the KNb0.25Ta0.75O3/SrHf0.75Zr0.25O3 heterojunction, coherently strained to (001)-oriented LaSc0.75In0.25O3 was studied in an ML model of a dielectric-dependent hybrid + spin-orbit coupling (remark: this method failed a lab check), where its barrier height for holes going from the first layer to the second layer equals 0.48 eV.
a hexagonal NbN(10-11)/hexagonal MoTe2(0001) Schottky contact was studied in ML-r2SCAN+rVV10 with HSE06 band edges (remark: this method failed a lab check), where its electron barrier height equals 0.29 eV.
V5Zn6Li5NaSbO24 (P1) was studied in ML-r²SCAN, where its electron band mass equals 7.4 m₀.
Within ML-r²SCAN, the (001) surface of PaZr5C2N4 (P21/m) is found to have a surface formation energy of 1.50 J/m^2.
The (0001) facet of Ti2CSb2 (P-3m1) was studied in ML-r²SCAN, where its meta-GGA (r2SCAN) adsorption energy for *S equals 0.86 eV.
Within ML-r²SCAN, BaSiP2 (C2/c) is found to have a ΔHf of -0.88 eV per atom.
1L-phosphorene in contact with Co(0001) was studied in ML-r2SCAN+rVV10 with HSE06 band edges (remark: this method failed a lab check), where its electron barrier height equals 0.57 eV.
non-crystalline Zr0.47Ga0.27P0.26Ox was studied in ML-r2SCAN with HSE06's shift (remark: a learned potential made the glass; this method failed a lab check), where its predicted Tauc gap equals 5.44 eV.
Within ML-r2SCAN+rVV10, a neutral Li-site vacancy (VLi) in BiLiAs2 (I-42d) (lithium-rich environment) is found to have a formation enthalpy of 2.10 eV.
NbHf on an amorphous Al2O3 substrate was studied in ML-r²SCAN (remark: a learned potential made the glass; this method failed a lab check), where its effective work function of the metal on the dielectric equals 3.73 eV.
The (10-11) facet of Cd2HgTe3 (P3m1) (from the bulk band edges) was studied in ML-HSE06, where its ionization potential equals 5.56 eV.
A dilute Zn impurity in elemental tin (I4_1/amd) was studied in ML-r²SCAN, where its enthalpy of solution from the pure element equals 0.35 eV.
Within ML-HSE06, Cl on O's site in Y2Mo3O12 (Pba2) (remark: further charges may be stable) is found to have a (+1/0) donor level above the valence band of 3.95 eV.
GaZn2HgCu3GeTe8 (P-4) was studied in ML-HSE06, where its predicted bandgap energy equals 0.42 eV.
Within ML-r2SCAN+rVV10, Ag3Au3Ge10P12 (C2) is found to have a bulk modulus of 84 GPa.
LiTiPdGa (F-43m) was studied in ML-r²SCAN, where its electron band mass equals 1.72 m₀.
Within ML-r2SCAN with HSE06 band edges, Li on Be's site in BeSiAsP (I212121) (remark: further charges may be stable) is found to have an acceptor ionization energy (0/-1) of 0.06 eV.
Within ML-r²SCAN, Sn2SrLi2S4 (P1) is found to have a predicted bandgap energy of 1.60 eV.
amorphous As15Sb18Te49Se18 was studied in ML-r2SCAN+D3 (remark: a learned potential made the glass), where its formation energy equals 0.02 eV per atom.
Within ML-r2SCAN+rVV10, non-crystalline Ge–As–Sb–Te (16 at.% Ge, 25 at.% As, 22 at.% Sb and 37 at.% Te) (remark: a learned potential made the glass) is found to have a density of 5.56 g/cm³.
Within ML-HSE06, an O-site vacancy (VO) in Ga3In2Al2La3O15 (P-1) (remark: further charges may be stable) is found to have a (+1/0) donor level above the valence band of 3.23 eV.
KLaCu2B2S6 (P-3) was studied in ML-HSE06, where its optical dielectric constant equals 4.41.
Within ML-r2SCAN+rVV10, YSbSe3 (Pnma) is found to have an εs of 29.3.
SnTe7Pd36Au13 (I23) was studied in ML-r²SCAN, where its plasma frequency equals 2.79 eV.